Machine-learning estimates, not calculations

2H-WS2 (P63/mmc), As atom occupying a S site paired with N in place of one S atom by ML-HSE06 → binding energy with the Fermi level at mid-gap -0.25 eV
carbon (C) (No. 227), vanadium interstitial defect adjacent to a copper interstitial defect by ML-HSE06 hybrid DFT → binding energy (positive if they attract) (between neutral defects) 2.93 eV
monoclinic HfO2, Re on Hf's site next to Sc on Hf's site by ML-HSE06 → energy released by the reaction Re_Hf(+1) + Sc_Hf(-1) → Re_Hf–Sc_Hf(0) 0.29 eV
zinc-blende GaP (F-43m), F on P's site next to Ta on Ga's site by ML-predicted HSE06 → binding energy (positive if they attract) (between neutral defects) 1.27 eV
tetragonal rutile SnO2, Br_O-Si_O pair by ML-estimated HSE06 → binding energy (positive if they attract) (Fermi level at the conduction band's bottom) 0.83 eV
wurtzite ZnO, interstitial hydrogen beside substitutional zirconium on the zinc sublattice by ML-estimated HSE06 → fixed-charge binding energy (q = +3) -0.9 eV
zinc-blende GaAs, extra, interstitial hydrogen atom paired with a lithium interstitial by surrogate HSE06 → binding energy in the neutral charge state 1.69 eV
β-Ga2O3, 1NN complex of Mo on the Ga sublattice with the Fe interstitial by ML-HSE06 → binding energy (positive if they attract) (Mo_Ga(0) + Fe_i(+1) → Mo_Ga–Fe_i(+1)) 0.21 eV
h-BN (P63/mmc), complex of tantalum in place of one boron atom and yttrium at a boron site by ML-estimated HSE06 → binding energy for E_F pinned at the conduction band's bottom 1.09 eV
bixbyite In2O3 (Ia-3), first-neighbour pair formed by Al substituting for In and C on the In sublattice by ML-HSE06 → binding energy (positive if they attract) (Al_In(0) + C_In(+2) → Al_In–C_In(+2)) 0.67 eV
bixbyite Y2O3, zinc on the yttrium site paired with an yttrium vacancy by ML-HSE06 → binding energy (positive if they attract) (Zn_Y(-1) + v_Y(-1) → Zn_Y–v_Y(-2)) 0.77 eV
4H-SiC, Be on the Si sublattice next to the Mn interstitial by surrogate HSE06 → binding energy (positive if they attract) (Be_Si(0) + Mn_i(+2) → Be_Si–Mn_i(+2)) 3.13 eV
SiGe, ordered as zinc blende (the real alloy is random), bismuth atom occupying a germanium site paired with interstitial hydrogen by estimated HSE06 → binding energy (positive if they attract) (Bi_Ge(+1) + H_i(-1) → Bi_Ge–H_i(0)) 0.71 eV
β-Si3N4 (P63/m), Be on the Si site paired with a P atom occupying a N site by ML-predicted HSE06 → binding energy for all-neutral constituents 3.33 eV
2H-MoS2 (P63/mmc), substitutional Ag on the Mo site and the Mg_Mo substitutional defect on neighbouring sites by estimated HSE06 → binding energy for Ag_Mo(-1) + Mg_Mo(-2) → Ag_Mo–Mg_Mo(-3) 0.21 eV
wurtzite GaN, Ag atom occupying a Ga site paired with an O_N substitution by ML-estimated HSE06 → binding energy (positive if they attract) (Ag_Ga(0) + O_N(+1) → Ag_Ga–O_N(+1)) 0.6 eV
alpha-quartz GeO2 (P3121), nearest-neighbor pair of Si replacing a Ge atom and substitutional C on the O sublattice by ML-HSE06 → neutral binding energy -0.4 eV
θ-Al2O3 (C2/m), nearest-neighbor pair of an oxygen vacancy and an As_O substitution by surrogate HSE06 → pair binding energy at total charge +4 -1.04 eV
cuprite Cu2O, scandium at a copper site beside substitutional beryllium on the copper sublattice by ML-estimated HSE06 → complex binding energy with E_F at the valence band's top -2.18 eV
zinc-blende ZnS, Sb_Zn substitution paired with titanium replacing a zinc atom by estimated HSE06 → complex binding energy for total charge 0 0.4 eV
wurtzite AlN, carbon interstitial beside lutetium on the aluminum site by ML-HSE06 → binding energy (positive if they attract) (Lu_Al(0) + C_i(-1) → Lu_Al–C_i(-1)) 0.79 eV
zinc-blende CdTe (F-43m), I_Te substitutional defect and the Te monovacancy on neighbouring sites by estimated HSE06 → binding energy with the Fermi level at the conduction band's bottom 0.25 eV
HfZrO4 (Pc), beryllium atom occupying a hafnium site next to a La_Hf substitution, an ordered alloy by estimated HSE06 → stabilization energy of the pair in Be_Hf(+1) + La_Hf(-1) → Be_Hf–La_Hf(0) 1.55 eV
bulk 2H-WSe2, Ni_W-Ni_W pair by ML-HSE06 → binding energy of the neutral pair 0.22 eV